Surrogate-model predictions

{"compound": "monoclinic HfO2", "system": "interstitial H next to interstitial Li", "method": "surrogate HSE06", "remark": "shallow levels aren't counted", "thermodynamic +2/0 level above the valence band [eV]": 3.71}
{"compound": "wurtzite GaN", "system": "nearest-neighbour pair of Hf substituting for Ga and the Li_Ga substitutional defect", "method": "surrogate HSE06", "equilibrium binding energy at the valence band's top [eV]": 0.24}